compound; symmetry; functional; result
monoclinic BiZnSr2P; P21/m, no. 11; ML-r2SCAN meta-GGA; orientation-averaged linear expansion coefficient α(300 K) 13.7 10⁻⁶/K
tetragonal GaAuRhBa2; P4/nmm, no. 129; ML-r2SCAN meta-GGA; orientation-averaged linear expansion coefficient α(300 K) 15.4 10⁻⁶/K
rhombohedral Ru3RhTl4O14; R-3m, no. 166; ML-r2SCAN, quasi-harmonic to first order; average linear CTE at 300 K (r2SCAN) 8.5 10⁻⁶/K
trigonal Ti4Th6N9; P-31m, no. 162; ML-r2SCAN, quasi-harmonic to first order; average linear CTE at 300 K (r2SCAN) 6.9 10⁻⁶/K
Ag2Al2Se3O; C2; ML-r2SCAN meta-GGA; orientation-averaged linear expansion coefficient α(300 K) 6.9 10⁻⁶/K
Be2SiO4; R-3; ML-r2SCAN, quasi-harmonic to first order; average linear CTE at 300 K (r2SCAN) 3.0 10⁻⁶/K
cubic Pd3AlTa4; Pm-3m, no. 221; ML-r2SCAN, quasi-harmonic to first order; average linear CTE at 300 K (r2SCAN) 8.2 10⁻⁶/K
Mg(HSO4)2·H2O; P21/c; ML-r2SCAN, quasi-harmonic to first order; average linear CTE at 300 K (r2SCAN) 16.7 10⁻⁶/K
tetragonal Sn3AlSr; I4mm, no. 107; ML-r2SCAN meta-GGA; orientation-averaged linear expansion coefficient α(300 K) 18.1 10⁻⁶/K
rhombohedral ordered In0.5Al0.5CrO3; R3, no. 146; ML-r2SCAN, quasi-harmonic to first order; average linear CTE at 300 K (r2SCAN) 5.8 10⁻⁶/K
MgSe; Fm-3m; ML-r2SCAN+rVV10; orientation-averaged linear expansion coefficient α(300 K) 16.2 10⁻⁶/K
monoclinic Ga4La3Si4; C2/m, no. 12; ML-r2SCAN, quasi-harmonic to first order; average linear CTE at 300 K (r2SCAN) 12.3 10⁻⁶/K
cubic Al7MgSb8; F-43m, no. 216; ML-r2SCAN, quasi-harmonic to first order; average linear CTE at 300 K (r2SCAN) 4.9 10⁻⁶/K
rhombohedral CdMnO3; R3c, no. 161; ML-r2SCAN+U; orientation-averaged linear expansion coefficient α(300 K) 7.7 10⁻⁶/K
AgScS2; P-3m1; ML-r2SCAN+rVV10, quasi-harmonic to first order; average linear CTE at 300 K (r2SCAN) 17.4 10⁻⁶/K
tetragonal ordered Mg0.25Cd0.5Zn0.25Se; I-4, no. 82; ML-r2SCAN+rVV10, quasi-harmonic to first order; average linear CTE at 300 K (r2SCAN) 5.0 10⁻⁶/K